Machine-learning estimates, not calculations

With ML-estimated HSE06, we obtain for a complex of N on the O site and Si in place of one Cu atom in cuprite Cu2O a binding energy (positive if they attract) (Fermi level at mid-gap) of 1.15 eV. Calculations on a single Ta atom replacing Hf immediately neighbouring K substituting for Hf in polar orthorhombic HfO2 (Pca21) with surrogate HSE06 yield a neutral binding energy of 4.13 eV. Calculations on the first-neighbour pair formed by Se on the Si sublattice and the Re-on-Si substitution in diamond cubic Si with surrogate HSE06 yield a binding energy (attraction positive) for Re_Si(0) + Se_Si(0) → Re_Si–Se_Si(0) of 1.35 eV. Calculations on a single C atom replacing Zn directly beside S occupying one O site in wurtzite ZnO (P63mc) with surrogate HSE06 yield a binding energy (positive if they attract) (C_Zn(+2) + S_O(0) → C_Zn–S_O(+2)) of 0.81 eV. With surrogate r2SCAN, we obtain for interstitially diffusing Ta carrying total charge +2 in Y3Al5O12 (Ia-3d) (garnet) an activation energy for migration of 1.15 eV. With estimated r2SCAN, we obtain for interstitially diffusing Re [+4] in In2O3 (Ia-3) (bixbyite) a migration energy of 1.8 eV. With ML-HSE06, we obtain for O at an interstitial site as a nearest neighbour of a vacant Ga site in monoclinic Ga2O3 a binding energy associated with v_Ga(-1) + O_i(0) → v_Ga–O_i(-1) of 1.95 eV. With surrogate HSE06, we obtain for lanthanum replacing an aluminum atom next to scandium at an aluminum site in α-Al2O3 (R-3c) (remark: shallow levels aren't counted) a +2/+1 thermodynamic level below the CBM of 7.77 eV.